formula; symmetry; case; method; remark; result
CuZnMo(PO4)3; R3c; -; ML-r2SCAN; -; average electron effective mass 8.0 m₀
cubic Hf3Zn3N; #227; paired Zn-on-Hf and Hf-on-Zn antisites, charge: 0; ML-r2SCAN; -; antisite pair formation energy (nearby sites) 3.16 eV
Fm-3m NaBr(100)/Cmcm HfGe2(010); -; -; ML-r2SCAN+rVV10; this method failed a lab check; interfacial work of separation 0.68 J/m²
Nb5Cr4Fe; P4/mmm; -; ML-r2SCAN; -; plasma frequency 5.14 eV
Ca2YAgTe4; I4/mmm; Ca migration by the interstitial mechanism, charge: 2, path: the easiest; ML-HSE06 on a learned potential's paths; -; migration energy ΔEm 0.73 eV
tetragonal K2La4SZn4Si29; #82; -; ML-r2SCAN; -; shear elastic modulus 52 GPa
HfB2O5; P21/c; -; ML-r2SCAN; -; high-frequency dielectric constant 3.78
Ca7Sn3N2; Cmmm; (001) surface; ML-r2SCAN; -; work function Φ 3.03 eV
orthorhombic Fe2PdSi; #63; -; ML-r2SCAN; -; estimated band gap Eg 0.00 eV
70.1CaO·20.8In2O3·9.1La2O3 glass; -; -; ML-r2SCAN; a learned potential made the glass; total dielectric constant (electronic + ionic) 15.9
KGe6O3NH2Cl2; P-1; K migration by the vacancy mechanism, charge: 1, path: the easiest; ML-HSE06 on a learned potential's paths; -; migration energy ΔEm 0.57 eV
orthorhombic Mn3Al11Zn2Ni2Pt6; #65; -; ML-r2SCAN; -; unscreened plasma frequency ωp from the r²SCAN functional 4.23 eV
NSb3O7; P-1; -; ML-r2SCAN; -; electronic contribution to the dielectric constant from r2SCAN 4.68
interface between Mo(110) and orthorhombic perovskite-structured CaTiO3(001); -; -; ML-r2SCAN+rVV10 with HSE06 band edges; -; n-type SBH 0.04 eV
76BaO·24TiO2 glass; -; -; ML-r2SCAN+rVV10; a learned potential made the glass; Young modulus 43.8 GPa
orthorhombic hafnium monoboride (HfB); #62; (211) slab; ML-r2SCAN; -; surface formation energy 2.73 J/m²
interface between CuPd(110) and orthorhombic perovskite-structured LaInO3(100); -; -; ML-r2SCAN+rVV10 with HSE06 band edges; -; n-type SBH 1.91 eV
Ca2ZrWO6; P21/c; -; ML-HSE06; -; high-frequency dielectric constant 4.88
Hf0.8Mg0.2O1.035N0.51 glass; -; -; ML-r2SCAN with HSE06's shift; "a learned potential made the glass; this method failed a lab check"; estimated Tauc-plot optical bandgap 3.65 eV
69.7GeO2·14.3Ta2O5·16TiO2 glass; -; -; ML-HSE06; a learned potential made the glass; estimated Eg (with band tails) 4.70 eV
orthorhombic NdWO3; #62; (21-1) slab; ML-r2SCAN+U+rVV10; -; surface formation energy 1.78 J/m²
monoclinic copper niobate (CuNb2O6); #12; at 300 K; ML-r2SCAN; -; κL (isotopically pure) 6.0 W/m-K
48.2Al2O3·27.2B2O3·24.6CaO glass; -; -; ML-r2SCAN+rVV10; a learned potential made the glass; ρ 2.72 g cm⁻³
rhombohedral sodium antimony disulfide (NaSbS2); #148; -; ML-HSE06+D3; -; estimated band gap Eg 2.20 eV